We used a machine-learned model to estimate what the named method would give for every value below; these are not calculations or measurements. Some random noise has been added.

In this work, the relaxed interfacial work of separation for the Ni(001)/rutile-type RuO2(100) junction incorporating C at 0.56 monolayer coverage (remark: not checked against measurements) at the estimated r2SCAN level is 1.1 J/m².
Within the estimated r2SCAN approximation, the relaxed work of separation (cost per unit area of detaching the film, with the impurity on the more favourable face) for the Au(001)-on-zircon-type ZrSiO4(101) interface carrying 11.3 atoms/nm² of S (remark: not checked against measurements) takes the value about 0.42 J/m².
Here the relaxed separation work for the interface between Pb(001) and MnP-type NiSi(111) containing H at a dose of 2.6e14 cm^-2 (remark: not checked against measurements) is given by estimated r2SCAN as 0.84 J/m2.
As for the Sb(0001)/Re-ended rhenium diboride-type ReB2(0001) interface with 6.9e14 F atoms per square centimetre (remark: not checked against measurements), the interfacial work of separation (both surfaces relaxed, impurity retained by the one that binds it more strongly) with estimated r2SCAN comes out at 0.9 J/m2.
Going by estimated r2SCAN, the relaxed separation work for the Ag(111)/Hf-ended HfB2(0001) (aluminium diboride structure) interface after the addition of 6.7 atoms of C per square nanometre (remark: not checked against measurements) should be about 2.1 J/m².
The estimated r2SCAN work of adhesion (energy per area to part the interface into relaxed surfaces, leaving the impurity where the energy is lower) for RuAl(110)/rock salt-type TiC(001) with Cl at a coverage of 0.83 ML between film and substrate (remark: not checked against measurements) is about 0.7 J/m².
The value we adopt for the estimated r2SCAN relaxed work of adhesion of Pb(111) on V-ended 211 MAX-type V2AlC(0001) with B at a dose of 1.2e15 cm^-2 where the two meet (remark: not checked against measurements) is 1.2 J/m2.
If estimated r2SCAN+rVV10 is used for the Nb(110)-on-V2C(111) (ζ-Fe2N structure) interface carrying Mn at a dose of 1.2e15 cm^-2 (remark: this method has passed no lab check, and failed one on pairs that react), the resulting interfacial work of separation is 5.1 J/m².
Evaluating the relaxed separation work for Al2O3(11-20) (corundum structure) coated with Nb(110), with 5.6 atoms of Cl per square nanometre at the boundary (remark: this method failed a lab check: a work of adhesion's change between two substrates) with estimated r2SCAN+rVV10 gives 0.5 J/m².
For the Ga(010)/Sr-ended SrVO3(001) (cubic perovskite structure) interface with H impurities at 6.9e14 cm⁻² (remark: not checked against measurements), estimated r2SCAN gives the work of separation after relaxation as 0.48 J/m².
The estimated r2SCAN data give the work of separation for Ta(110) in contact with tetragonal zirconia-type HfO2(101) across an interface containing Ti at a coverage of 1/3 ML (remark: not checked against measurements) as 1.2 J/m2.
